Estimates for ideal, clean interfaces

formula, functional, interfacial work of separation [J m-2]
P63/mmc Ti3AlC2(0001) on Cmc21 MoP2(010), ML-estimated r²SCAN+rVV10, 3.54